Machine-learning estimates, not calculations

Compound; Functional; Ideal work of separation [J m-2]
HoAs(100)/Ta2Se(001) stack; ML-predicted r2SCAN+rVV10; 0.6
P6/mmm NbAu2(10-10) on Pm-3m YbHg(110); ML-predicted r2SCAN+rVV10; 2.6